Al(111) [Fm3̄m]/W(110) [Im3̄m] stack by ML-r2SCAN+rVV10 (remark: this method failed a lab check) => work of separation 4.25 J/m²
HfIr₃(110) [Pm3̄m]/TiAlN₂(001) [P4/mmm] [rock salt (100)] stack by ML-r2SCAN+rVV10 (remark: this method failed a lab check) => work of separation 4.04 J/m²
NaBr(100) [Fm3̄m]/InGaP₂(001) [P4̄m2] [zincblende (100)] stack by ML-r2SCAN+rVV10 (remark: this method failed a lab check) => work of separation 0.47 J/m²
MnF₂(100) [P4₂/mnm]/Cu₂CdSiSe₄(010) [Pmn2₁] stack by ML-r2SCAN+rVV10 (remark: this method failed a lab check) => work of separation 0.36 J/m²
Ba₂BiSbO₆(101̄4) [R3̄]/Nb₃B₂(100) [P4/mbm] stack by ML-r2SCAN+rVV10 (remark: this method failed a lab check) => work of separation 3.37 J/m²
SrZn₂As₂(101̄1) [P3̄m1]/Dy₂O₃(110) [Ia3̄] stack by ML-r2SCAN+rVV10 (remark: this method failed a lab check) => work of separation 0.98 J/m²
Fm-3m Ag(100) on I-42d MgSiAs2(101) by ML-r2SCAN+rVV10 (remark: this method failed a lab check) => work of separation 1.19 J/m²
CuAl₂(110) [I4/mcm]/Lu₂WO₆(101) [P2/c] stack by ML-r2SCAN+rVV10 (remark: this method failed a lab check) => work of separation 1.55 J/m²
Sb₂TeSe₂(0001) [R3m]/MoSe₂(0001) [P6₃/mmc] stack by ML-r2SCAN+rVV10 (remark: this method failed a lab check) => work of separation 0.29 J/m²
Ni₃Se₂(101̄1) [R32]/GaAs(110) [F4̄3m] stack by ML-r2SCAN+rVV10 (remark: this method failed a lab check) => work of separation 0.70 J/m²
SrTe(100) [Fm3̄m]/BaTiO₃(010) [Amm2] stack by ML-r2SCAN+rVV10 (remark: this method failed a lab check) => work of separation 0.64 J/m²
ZnS(110) [F4̄3m]/SnO₂(110) [P4₂/mnm] stack by ML-r2SCAN+rVV10 (remark: this method failed a lab check) => work of separation 0.78 J/m²
AlAs(111)A [F4̄3m]/SrHfO₃(010) [Pnma] stack by ML-r2SCAN+rVV10 (remark: this method failed a lab check) => work of separation 1.75 J/m²
CdBr₂(0001) [P6₃mc]/Ba₂PdF₆(100) [Cmce] stack, fit 2 by ML-r2SCAN+rVV10 (remark: this method failed a lab check) => work of separation 0.22 J/m²
Ama2 Sr2SnS4(010) on Pc Ag2ZnSiS4(010) by ML-r2SCAN+rVV10 (remark: this method failed a lab check) => work of separation 0.61 J/m²
Ni₃Sn₄(201̄) [C2/m]/W₂C(101) [Pbcn] stack by ML-r2SCAN+rVV10 (remark: this method failed a lab check) => work of separation 3.41 J/m²
K(100) [Im3̄m]/ZrS₂(0001) [P3̄m1] stack by ML-r2SCAN+rVV10 (remark: this method failed a lab check) => work of separation 1.06 J/m²
YPt₃(110) [Pm3̄m]/HfZrO₄(001) [P1̄] [baddeleyite (001)] stack, fit 2 by ML-r2SCAN+rVV10 (remark: this method failed a lab check) => work of separation 1.94 J/m²
Sc₂O₃(110) [Ia3̄]/GeSe(100) [Pnma] stack by ML-r2SCAN+rVV10 (remark: this method failed a lab check) => work of separation 0.76 J/m²
ScAlN₂(010) [Pmc2₁] [wurtzite (10-10)]/AlSe₂(001) [P2₁/m] stack by ML-r2SCAN+rVV10 (remark: this method failed a lab check) => work of separation 0.75 J/m²
Mo₃Te₄(101̄1) [R3̄]/Pt₂Te₃(0001) [R3̄m] stack by ML-r2SCAN+rVV10 (remark: this method failed a lab check) => work of separation 0.39 J/m²
Ta₃AlC₂(0001) [P6₃/mmc]/NaBr(100) [Fm3̄m] stack, fit 3 by ML-r2SCAN+rVV10 (remark: this method failed a lab check) => work of separation 0.58 J/m²
SrZn₂P₂(0001) [P3̄m1]/BeO₂H₂(001) [P2₁2₁2₁] stack by ML-r2SCAN+rVV10 (remark: this method failed a lab check) => work of separation 0.52 J/m²
Mo₃Al₂C(110) [P4₁32]/Ir₂P(100) [Fm3̄m] stack by ML-r2SCAN+rVV10 (remark: this method failed a lab check) => work of separation 5.47 J/m²